Calculated results with some random noise added

{"compound": "α-Al2O3", "system": "substitutional carbon on the oxygen sublattice next to lanthanum in place of one aluminum atom", "method": "approximate HSE06", "remark": "the host may rearrange around C_O–La_Al(+2)", "association energy for C_O(+2) + La_Al(0) → C_O–La_Al(+2) [eV]": 2.22}
{"compound": "wurtzite GaN", "system": "Be substituting for Ga immediately neighbouring the F-on-N substitution", "method": "approximate HSE06", "binding energy (positive if they attract) (Be_Ga(-1) + F_N(0) → Be_Ga–F_N(-1)) [eV]": 1.31}
{"compound": "cubic Y2O3", "system": "nearest-neighbor pair of a H_i interstitial and a nitrogen atom occupying an oxygen site", "method": "approximate HSE06", "reaction energy gain for N_O(+3) + H_i(+1) → N_O–H_i(+4) [eV]": -0.77}
{"compound": "β-Si3N4", "system": "vacancy on the Si site paired with an O_i interstitial", "method": "approximate HSE06", "remark": "v_Si–O_i(+2) can rearrange into a lower defect; v_Si–O_i can rearrange into a lower defect; v_Si can rearrange into a lower defect", "binding energy of the +2 complex [eV]": 4.51}
{"compound": "HfZrO4", "space_group": "Pc", "system": "extra H atom between lattice sites paired with an empty Hf lattice site at nearest-neighbour distance, an ordered alloy", "method": "approximate HSE06", "remark": "the host may rearrange around v_Hf–H_i(0); the host may rearrange around v_Hf(-1); v_Hf can rearrange into a lower defect", "binding energy (positive if they attract) (v_Hf(-1) + H_i(+1) → v_Hf–H_i(0)) [eV]": 1.59}
{"compound": "A-type La2O3", "system": "Ge_La-O_i pair", "method": "approximate HSE06", "binding energy with pair and constituents neutral [eV]": 1.42}
{"compound": "HfO2", "space_group": "Pca21", "system": "substitutional Sc on the Hf sublattice next to Ta replacing a Hf atom", "method": "approximate HSE06", "binding energy of the -1 complex [eV]": 0.14}
{"compound": "diamond cubic Si", "space_group": "Fd-3m", "system": "As substituting for Si and S substituting for Si on neighbouring sites", "method": "approximate HSE06", "reaction energy gain for As_Si(+1) + S_Si(0) + e⁻ → As_Si–S_Si(0) [eV]": 1.64}
{"compound": "bixbyite In2O3", "system": "nearest-neighbor pair of a Sn_In substitution and Hf substituting for In", "method": "approximate HSE06", "binding energy (positive if they attract) (between neutral defects) [eV]": -0.2}
{"compound": "diamond-cubic Ge", "system": "single Bi atom replacing Ge and In occupying one Ge site side by side", "method": "approximate HSE06", "pair binding energy at total charge 0 [eV]": 0.68}
{"compound": "rutile GeO2", "system": "Ga_Ge-Sb_Ge pair", "method": "approximate HSE06", "binding energy with pair and constituents neutral [eV]": 4.02}
{"compound": "h-BN", "system": "nearest-neighbor pair of Si in place of one B atom and a Be_B substitution", "method": "approximate HSE06", "remark": "Be_B–Si_B(-2) may not be converged", "binding energy of the pair in charge state -2 [eV]": 0.02}
{"compound": "monoclinic ZrO2", "space_group": "P21/c", "system": "Hf_Zr-N_O complex", "method": "approximate HSE06", "binding energy of the pair in charge state +4 [eV]": -0.02}
{"compound": "β-Ga2O3", "system": "nearest-neighbor pair of a S_O substitution and a N atom occupying an O site", "method": "approximate HSE06", "binding energy (positive if they attract) (Fermi level at mid-gap) [eV]": 1.53}
{"compound": "crystalline InGaZnO4, with Ga and Zn ordered in rows", "system": "Al on Ga's site next to a vacancy of In", "method": "approximate HSE06", "remark": "Al_Ga–v_In can rearrange into a lower defect", "binding energy (positive if they attract) (Al_Ga(0) + v_In(-3) → Al_Ga–v_In(-3)) [eV]": -0.41}
{"compound": "rutile SnO2", "system": "F on the O sublattice and N at a site normally held by O side by side", "method": "approximate HSE06", "remark": "F_O–N_O(+6) can rearrange into a lower defect; F_O–N_O(+6) may not be converged; the host may rearrange around F_O–N_O(+6); N_O(+5) can rearrange into a lower defect; N_O(+5) may not be converged; the host may rearrange around N_O(+5)", "energy released by the reaction F_O(+1) + N_O(+5) → F_O–N_O(+6) [eV]": -1.09}
{"compound": "wurtzite AlN", "system": "Li on the Al site beside C in place of one N atom", "method": "approximate HSE06", "remark": "C_N–Li_Al(+3) can rearrange into a lower defect; C_N–Li_Al can rearrange into a lower defect", "energy lowering upon pairing, C_N(+1) + Li_Al(+1) + h⁺ → C_N–Li_Al(+3) [eV]": 5.67}
{"compound": "4H-SiC", "system": "substitutional Si on the C sublattice beside a N atom occupying a C site", "method": "approximate HSE06", "binding energy (positive if they attract) (between neutral defects) [eV]": -0.64}
{"compound": "α-quartz SiO2", "system": "Al on Si's site next to interstitial F", "method": "approximate HSE06", "remark": "Al_Si–F_i can rearrange into a lower defect; F_i can rearrange into a lower defect", "defect-pair binding energy for Al_Si(-1) + F_i(0) → Al_Si–F_i(-1) [eV]": 0.34}
{"compound": "anatase (TiO2)", "system": "N on the O site beside a F_O substitution", "method": "approximate HSE06", "remark": "F_O–N_O(+8) may not be converged; the host may rearrange around N_O(+7); N_O(+7) may not be converged", "reaction energy gain for F_O(+1) + N_O(+7) → F_O–N_O(+8) [eV]": -1.49}
{"compound": "wurtzite ZnO", "system": "Cu_Zn-Zn_i complex", "method": "approximate HSE06", "binding energy for Cu_Zn(0) + Zn_i(+2) + e⁻ → Cu_Zn–Zn_i(+1) [eV]": 3.09}
{"compound": "zinc-blende CdTe", "system": "vacancy of Cd next to a vacancy of Cd", "method": "approximate HSE06", "remark": "v_Cd–v_Cd can rearrange into a lower defect", "binding energy (positive if they attract) (v_Cd(-2) + v_Cd(0) → v_Cd–v_Cd(-2)) [eV]": 0.86}
{"compound": "zinc-blende SiGe", "system": "Ga on Si's site next to Ga on Si's site, an ordered alloy", "method": "approximate HSE06", "neutral binding energy [eV]": 0.2}
{"compound": "hafnon, HfSiO4", "system": "missing Hf atom beside a Ti_Hf substitution", "method": "approximate HSE06", "remark": "Ti_Hf–v_Hf(-4) may not be converged; v_Hf(-4) may not be converged", "binding energy (positive if they attract) (Ti_Hf(0) + v_Hf(-4) → Ti_Hf–v_Hf(-4)) [eV]": 0.89}